Estimated by a model fitted to DFT

- rutile titania [P4_2/mnm], Ni_i migration, neutral: ML-predicted r2SCAN migration barrier 0.58 eV
- SiC [F-43m], Ni migration by the vacancy mechanism, 3C, on C's site, paired with a vacancy of C, charge +1: ML-estimated r2SCAN migration barrier 5.46 eV
- monoclinic zirconium dioxide [P2_1/c], interstitial vanadium diffusion, +5 charge state: ML-r2SCAN migration barrier 2.01 eV